Estimated by a model fitted to DFT

{"formula": "fcc Co(111)/TiAl3(101) junction", "xc": "surrogate r²SCAN+rVV10", "work per unit area to separate the interface into two free surfaces [J/m²]": 3.62}
{"formula": "MgCu2(100)/Mo2N(001) junction", "xc": "surrogate r²SCAN+rVV10", "work per unit area to separate the interface into two free surfaces [J/m²]": 2.76}
{"formula": "NdSe(100)/SrCl2(111) junction", "xc": "surrogate r²SCAN+rVV10", "remark": "this method failed a lab check: work of separation", "work per unit area to separate the interface into two free surfaces [J/m²]": 0.44}
{"formula": "Pm-3n V3Ge(110) on P63/mcm Sc5Ge3(10-10)", "xc": "surrogate r²SCAN+rVV10", "work per unit area to separate the interface into two free surfaces [J/m²]": 3.57}
{"formula": "Cmcm VB(010) on Pbca PdSe2(001)", "xc": "surrogate r²SCAN+rVV10", "remark": "this method failed a lab check: work of separation", "work per unit area to separate the interface into two free surfaces [J/m²]": 2.99}
{"formula": "YPt3(110)/WSe2(0001) junction", "xc": "surrogate r²SCAN+rVV10", "remark": "this method failed a lab check: work of separation", "work per unit area to separate the interface into two free surfaces [J/m²]": 1.46}
{"formula": "TiN(100)/LaOCl(001) junction", "xc": "surrogate r²SCAN+rVV10", "remark": "this method failed a lab check: work of separation", "work per unit area to separate the interface into two free surfaces [J/m²]": 0.6}
{"formula": "I4/m Nb5Se4(100) on Pm-3m AuZn(110)", "xc": "surrogate r²SCAN+rVV10", "work per unit area to separate the interface into two free surfaces [J/m²]": 0.72}
{"formula": "Pm-3m ScAl3(111) on Fm-3m NiSi2(111)", "xc": "surrogate r²SCAN+rVV10", "work per unit area to separate the interface into two free surfaces [J/m²]": 2.13}
{"formula": "Ta(110)–RuO2(100) interface", "xc": "surrogate r²SCAN+rVV10", "remark": "this method has passed no lab check, and failed one on pairs that react", "reversible work per unit area to separate the interface into two free surfaces [J/m²]": 5.25}
{"formula": "TmTl(111)/Ar(110) junction", "xc": "surrogate r²SCAN+rVV10", "remark": "this method failed a lab check: work of separation", "work per unit area to separate the interface into two free surfaces [J/m²]": 0.23}
{"formula": "Ag(110)/NbGa3(101) junction", "xc": "surrogate r²SCAN+rVV10", "work per unit area to separate the interface into two free surfaces [J/m²]": 2.2}